{"formula": "Li3TaO4", "sg": "C2/c", "case": "W on Ta's site", "xc": "ML-DD-RSH-CAM", "remark": "further charges may be stable", "ε(+1/0) − Ev [eV]": 5.12}
{"formula": "β-Al0.5In0.25Ga1.25O3/β-Al0.75Ga1.25O3 on β-Al0.5In0.5GaO3(−201)", "xc": "an ML model of a dielectric-dependent hybrid + spin-orbit coupling", "remark": "this method failed a lab check", "band offset CBM(β-Al0.75Ga1.25O3) − CBM(β-Al0.5In0.25Ga1.25O3) [eV]": 0.22}
{"formula": "La2Pt4Ga3Ge", "sg": "P-4m2", "xc": "ML-r²SCAN", "predicted energy band gap [eV]": 0.00}
{"formula": "Hf6C", "sg": "P-31m", "case": "(0001) facet", "xc": "ML-r²SCAN", "surface energy per unit area [J/m²]": 2.08}
{"formula": "a-Se68Ge13In10Si9", "xc": "an ML model of a learned potential", "density [g/cm3]": 4.02}
{"formula": "ZnInAlS4", "sg": "I-4", "case": "at 300 K", "xc": "ML-r²SCAN", "lattice thermal conductivity without isotope scattering [W/(m K)]": 9.8}
{"formula": "CaGa2As2", "sg": "P2/m", "case": "(111) facet", "xc": "ML-r²SCAN", "ionization energy [eV]": 3.83}
{"formula": "In0.0625Ga0.9375P0.5625Sb0.4375/Hg0.0625Zn0.9375S0.8125Te0.1875 heterostructure, pseudomorphic on GaAs(001)", "xc": "ML-HSE06 + spin-orbit coupling", "remark": "this method failed a lab check", "band offset VBM(In0.0625Ga0.9375P0.5625Sb0.4375) − VBM(Hg0.0625Zn0.9375S0.8125Te0.1875) [eV]": 1.14}
{"formula": "Sr4Ga5As", "sg": "P-3m1", "xc": "ML-r²SCAN", "heat of formation [eV per atom]": -0.69}
{"formula": "huntite-type GdCr3(BO3)4", "case": "(11-23) facet, from the bulk band edges", "xc": "ML-r²SCAN", "ionization energy [eV]": 6.07}
{"formula": "Sc8Ti9MnB36", "sg": "R-3m", "xc": "ML-PBEsol", "heat of formation [eV per atom]": -0.96}
{"formula": "NaTa14F14Hg35", "sg": "P-3", "case": "(10-11) surface", "xc": "ML-RPBE", "RPBE ΔE_ads(*H) [eV]": -0.21}
{"formula": "a-S52Sb25Te23", "xc": "ML-r²SCAN+rVV10", "remark": "a learned potential made the glass", "density [g/cm3]": 4.34}
{"formula": "CaZn3Pt4O12", "sg": "P-1", "case": "(-112) facet", "xc": "ML-r²SCAN", "r²SCAN adsorption energy of CO [eV]": -2.09}
{"formula": "1L SnSe supported on RuO2(110)", "xc": "ML-r²SCAN+rVV10", "work of separation without relaxation [J/m²]": 1.81}
{"formula": "SrTl", "sg": "Pm-3m", "xc": "ML-r²SCAN", "resistivity ρ at 300 K [μΩ cm]": 27.0}